Output of a DFT surrogate for materials that may not exist.

| crystal | method | remark | unrelaxed work of separation [J m-2] |
|---|---|---|---|
| crystalline TaCoC2 on amorphous HfSiO4 with 2 O/nm² between them | ML-DFT-r2SCAN | a learned potential made the glass | 1.7 |
| HfO2 covered by Sb3Al, with 2 interfacial O atoms per nm² | ML-DFT-r2SCAN | a learned potential made the glass | 2.3 |